This document contains no calculations or measurements, only machine-learned estimates of what each named method would give. Some random noise has been added.

The predicted binding energy of the complex (energy released on pairing) for neutral defects for a molybdenum–chromium defect pair (Mo_Ge–Cr_Ge) in Ge, using surrogate HSE06, is about 2.1 eV.
Note on an interface between Er (hcp) and Si(100) containing an extra Na atom between lattice sites (remark: an idealized interface): interfacial segregation energy (energy at the preferred interface site, taking the semiconductor interior as zero) with surrogate r2SCAN is about -1.85 eV.
For reference, the surrogate r2SCAN work of separation (relaxed, with the impurity staying on whichever surface gives the lower energy) for Cu(001)/MgF2(110) (rutile type) with Cl at 12.6 atoms per nm² between film and substrate (remark: not checked against measurements) is 0.26 J m-2.
Surrogate HSE06 | As on Si's site next to Br on Ge's site in zinc-blende SiGe (F-43m, an ordered alloy) | association energy (isolated defects minus complex) for neutral defects | 1.8 eV
For a system consisting of Rh(111) on ThO2(111) (fluorite type) with 9.2 atoms/nm² of S between them (remark: this method failed a lab check: a work of adhesion's change between two substrates), the surrogate r2SCAN+rVV10 work of separation is 0.5 J m-2.
In this work, the binding energy (positive if they attract) (between neutral defects) for hydrogen at an interstitial site complexed with a substitutional bromine atom (H_{i}–Br_{Ge}) in α-Ge at the surrogate HSE06 level is 1.85 eV.
In the case of a complex of one vacancy and one P and one B on adjoining lattice sites in silicon-I, the cluster binding energy (isolated neutral vacancy and dopants minus the neutral cluster) from surrogate HSE06 is about 2.6 eV.
For one Zn atom in an interstitial position at the interface of amorphous Si0.6Ca0.4O1.16N0.29 on SiGe(100) (remark: an idealized interface; a learned potential made the glass), surrogate r2SCAN gives the best-site segregation energy (interface minus semiconductor interior) as about -1.7 eV.
Evaluating the relaxed separation work for the interface between RuAl(110) and WB(112) (α-MoB type) containing an amount of F equivalent to 1/2 ML (remark: not checked against measurements) with surrogate r2SCAN gives 0.34 J m-2.
The predicted defect-pair binding energy (all species neutral, positive for attraction) for a defect pair in WS2 monolayer with the V_W defect next to a single N atom replacing S, using surrogate HSE06, is 0.7 eV.
Applied to Mo(110) on Na2O(111) (antifluorite type) with 12.5 atoms/nm² of Cl between them (remark: this method failed a lab check: a work of adhesion's change between two substrates), surrogate r2SCAN+rVV10 gives the relaxed adhesion energy (work per area to split the interface, minimized over which surface keeps the impurity) as 0.8 J m-2.
Evaluating the work of adhesion (energy per area to part the interface into relaxed surfaces, leaving the impurity where the energy is lower) for Al2O3(100) (β-gallia structure) coated with Ir(001), with N at a dose of 3.1e14 cm^-2 at the boundary (remark: not checked against measurements) with surrogate r2SCAN gives about 0.26 J m-2.
